Estimates, from a fitted model

For each compound: ML-estimated Young's modulus [GPa]; ML-estimated formation enthalpy [eV/atom]
TlC3Cl9 = 12, -0.39
Ti0.1V0.9C = 460, -0.56
Re3Ge6.5Ga0.5 = 260, -0.05
Mn6B2Ti3N3 = 320, -0.87
Er0.98Gd0.02 = 70, -0.08
Hf0.09Zr0.91B2 = 514, -1.07
ScMn6Si6 = 300, -0.44
Tm0.9Fe6Sn5.6Ge0.4 = 160, -0.15
ScMo2Zn = 170, -0.13
NbCo3 = 270, -0.15
Cs2Ge(PSe3)2 = 19, -0.65
Er2ZnGe2 = 140, -0.77
Ti0.1Ta0.9C = 523, -0.76
Hf0.3Zr0.7C0.967 = 410, -1.09
DyGd(AsO4)2 = 140, -2.67
Ag2O0.97Se0.03 = 23, -0.16
RuSn = 180, -0.19
Nb0.95V0.05C0.87 = 450, -0.70
Ca0.9Mg0.1 = 22, -0.07
Rb6Ge10O23 = 110, -2.07
Dy2Si2Se7 = 52, -1.26
GeC0.7Si0.3 = 260, 0.13
YbSn2 = 76, -0.61
Ga5Cu6AgSn3S20 = 66, -0.61
Al5As6 = 100, -0.57
Ta0.33Fe0.335Al0.3082Si0.0268 = 260, -0.36
CeO0.6S1.4 = 100, -2.64
Nb8Tl3Ta2C5 = 250, -0.48
Al7Ga6 = 78, -0.03
Ni4Sb9.63Fe2.37 [Im-3] = 130, -0.18
TiAl0.4Si0.6Co2 = 250, -0.64
As2AlP2 = 110, -0.30